Properties predicted by machine learning for possibly hypothetical materials (not simulated directly):

crystal  symmetry  functional  estimated VBM–CBM gap [eV]
YbNiBi2  P-4  ML-r²SCAN  0.00